Machine-learned estimates follow: all values approximate what the named method would give, and none is a calculation or measurement. Some random noise has been added.

The entry for an interstitial Mo atom immediately neighbouring the H-on-As substitution in In0.5Ga0.5As, with In and Ga in alternate (001) planes (the real alloy is mostly random) records the estimated HSE06 binding energy (separated minus paired, all defects neutral) as about 1.95 eV.
For reference, the estimated HSE06 defect-defect binding energy for Sr on the Si sublattice as a nearest neighbour of one N atom in an interstitial position in ZrSiO4 (remark: all defects neutral) is 3.46 eV.
With exchange and correlation described by estimated HSE06, the binding energy (cost of moving the two defects far apart, all species neutral) for Hf at a site normally held by Al immediately neighbouring a single Y atom replacing Al in Al2O3 (R-3c) is 0.7 eV.
Estimated HSE06 puts the pair stabilization energy (energy saved by combining two neutral defects into a neutral complex) for the nearest-neighbour pair of a single In atom replacing Cu and a vacancy left by a missing Cu atom in cuprite Cu2O at 2.4 eV.
The estimated HSE06 binding energy (energy released when two neutral defects form a neutral pair) for C substituting for N immediately neighbouring the Ga_Al substitutional defect in AlN (P63mc) is 1.2 eV.
The estimated HSE06 prediction for the binding energy (drop in energy from two distant neutral defects to one neutral pair) of a complex of Sc at an interstitial site and the Sn-on-Mg substitution at nearest-neighbour separation in MgO is 2.97 eV.
Our estimated HSE06 estimate of the pair binding strength (energy by which the neutral pair lies below its separate neutral constituents) for a complex of one Zn atom in an interstitial position and Hf at an interstitial site at nearest-neighbour separation in zinc-blende ZnTe is about 0.57 eV.
